Estimated by a model fitted to DFT

Q: What does ML-predicted r2SCAN+rVV10 give for a hexagonal MnAs (101̄0)/cubic HfMo₂ (100) junction?
A: The work of separation is 3.14 J/m².

Q: What does ML-predicted r2SCAN+rVV10 give for a cubic ScPd₃ (111)/cubic ZrRh₃ (100) junction?
A: The work of separation is 3.76 J/m².